# Properties predicted by machine learning for materials that may not exist

Hf3O10Sr4 in #139 / ML-r2SCAN meta-GGA / α_V/3 at 300 K 7.8 ppm/K